Neural-network predictions for materials that may not exist (not first-principles results)

At the ML-r2SCAN+rVV10 level, LiGa(111)/Pb2OClF(010) (remark: this method failed a lab check) shows a W_sep of 0.47 J/m^2. At the ML-r2SCAN with HSE06's shift level, amorphous niobium silicon oxide (Nb0.64Si0.36O2.32) (remark: a learned potential made the glass; this method failed a lab check) shows an estimated Tauc gap of 4.40 eV. At the ML-DFT (r2SCAN) level, CaFeC [P42/mmc] shows a bulk modulus of 90 GPa. At the ML-hybrid DFT (HSE06) level, Fe12Ga2Nb4Si3 [P-6m2, No. 187] shows an estimated bandgap energy of 0.00 eV. At the ML-DFT (r2SCAN) level, amorphous Zr29Sn28La28Hf15 oxide (remark: a learned potential made the glass) shows a static relative permittivity of 20.2. At the ML-RPBE level, a (010)-oriented Ag5Cu surface [Cmmm, No. 65] shows an adsorption energy of atomic hydrogen at the GGA-RPBE level of 0.32 eV. At the ML-r2SCAN+rVV10 with HSE06 band edges level, AlGa3N4(010) [wurtzite (11-20)] contacted by ZrSiS(001) (remark: this method failed a lab check) shows an n-type barrier height of 1.83 eV. According to ML-r2SCAN+rVV10, the Ru(10-10)/single-layer GaTe contact has an ideal work of separation (unrelaxed) of 1.61 J/m^2.